Sr6PdPt (P-31c) by ML-r2SCAN -> C44 11.2 GPa